Approximate values: calculated results with some random noise added.

Estimated transition level above valence band (-1/-2) for the Be_Ga–V_Ga center in GaN (remark: Be_Ga–v_Ga can rearrange into a lower defect) (approximate HSE06): 1.4 eV.
Approximate HSE06 puts the transition level above valence band (0/-1) for H_i in cubic BN (No. 216) at about 4.21 eV.
Within approximate HSE06, the transition level above valence band (+1/0) for the Mg_Al–Si_Al center in theta-Al2O3 comes to -0.19 eV.
Within approximate HSE06, the transition level above valence band (+3/+1) for Ga on Cd's site next to a vacancy of Te in zinc-blende CdTe (F-43m) comes to about 0.12 eV.
Within the approximate r2SCAN approximation, the transition level above valence band (+2/0) for the Cl_O–Si_Ga center in monoclinic Ga2O3 (remark: at or just beyond a band edge in HSE06) takes the value 3.8 eV.
The approximate PBE0 prediction for the transition level above valence band (+4/+1) of the As_Ge–N_O center in rutile GeO2 (remark: As_Ge–N_O(+4) has rearranged away from the named sites; As_Ge–N_O(+4) may not be converged) is 0.98 eV.
For the Mg_Ti–N_O center in anatase TiO2, the transition level above valence band (+2/0) expected from approximate r2SCAN is 1.74 eV.
If you need the transition level above valence band (+5/+4) for C_N in AlN (remark: C_N(+5) may not be converged; C_N(+4) may not be converged), approximate HSE06 gives 0.08 eV.
Here the transition level above valence band (-2/-4) for the C_O–C_O center in monoclinic HfZrO4 (No. 7, ordered arrangement of the alloy atoms) (remark: a level of C_O–C_O may be missing) is given by approximate r2SCAN as 3.9 eV.
Entry for the Ga_Si–Hf_Si center in low quartz (SiO2) (remark: Ga_Si–Hf_Si(0) has rearranged away from the named sites; Ga_Si–Hf_Si(-1) is lower with its parts further apart): approximate PBE0 transition level above valence band (0/-1) = about 2.7 eV.
For Mg on Hf's site next to Nb on Hf's site in monoclinic HfO2 (P21/c), we find the approximate HSE06 transition level above valence band (-2/-3) to be 5.0 eV.
Next is F on O's site next to interstitial H in HfSiO4 (I41/amd) (remark: the host may rearrange around F_O–H_i(-2); some electrons of F_O–H_i(-4) may be the host's own), where approximate HSE06 puts the transition level above valence band (-2/-4) at about 6.6 eV.
What does approximate HSE06 give for the transition level above valence band (+1/-1) of the Mg_Hf–Ta_Hf center in polar orthorhombic HfO2 (No. 29) (remark: the host may rearrange around Mg_Hf–Ta_Hf(+1))? about 1.40 eV.
The transition level above valence band (+1/-1) obtained with approximate HSE06 for Cl on O's site next to Sr on Zr's site in monoclinic ZrO2 (P21/c) (remark: Cl_O–Sr_Zr(+1) has rearranged away from the named sites; the host may rearrange around Cl_O–Sr_Zr(+1)) is 1.12 eV.
The predicted transition level above valence band (+1/0) for the Al_B–Al_B center in hexagonal BN (remark: Al_B–Al_B(0) has rearranged away from the named sites), using approximate r2SCAN, is 0.05 eV.
According to approximate PBE0, the transition level above valence band (0/-1) for the N_O–Zn_Al center in alpha-Al2O3 (No. 167) equals 2.71 eV.
With the approximate PBE0 functional, the transition level above valence band (-1/-3) for C on Al's site next to Ti on Al's site in alpha-Al2O3 (R-3c) (remark: C_Al–Ti_Al(-1) has rearranged away from the named sites; C_Al–Ti_Al(-3) has rearranged away from the named sites) works out to 6.9 eV.
The transition level above valence band (+1/0) for the Ti_Zr–V_O center in m-ZrO2, according to approximate HSE06, is about 4.12 eV.
